Surrogate-model predictions

m-HfO2, N at an interstitial site adjacent to one Na atom in an interstitial position | estimated HSE06 (remark: shallow levels aren't counted) | +2/0 ionization level above the VBM 2.26 eV
α-Al2O3 (R-3c), S in place of one O atom next to a missing O atom | estimated HSE06 (remark: shallow levels aren't counted) | (0/-1) level measured from the valence band maximum 7.53 eV
wurtzite GaN (P63mc), first-neighbour pair formed by one Te atom in place of a host N atom and In on the Ga sublattice | ML-predicted HSE06 (remark: shallow levels aren't counted) | energy of the +2/+1 transition above the valence band top 0.25 eV
monoclinic ZrO2 (P21/c), complex of Ga in place of one O atom and substitutional N on the O sublattice | estimated HSE06 (remark: shallow levels aren't counted) | E(0/-1) − E_VBM 3.59 eV
α-quartz SiO2, Cd on Si's site next to Cu on Si's site | ML-predicted HSE06 (remark: shallow levels aren't counted) | thermodynamic -2/-3 level above the valence band 4.16 eV
Hf0.5Zr0.5O2 in hafnia's polar orthorhombic form, with Hf and Zr in alternate (001) planes, nearest-neighbor pair of a La atom occupying a Zr site and Ge substituting for Zr | ML-HSE06 (remark: shallow levels aren't counted) | transition level above valence band (-1/-3) 4.4 eV
silicon, interstitial Cr next to interstitial Cr | surrogate HSE06 (remark: shallow levels aren't counted) | E(+2/+1) − E_VBM 0.51 eV